Surrogate-model predictions

[ML-predicted HSE06] β-Ga2O3, one As atom in place of a host O atom immediately neighbouring In at a site normally held by Ga: binding energy for all-neutral constituents = -0.05 eV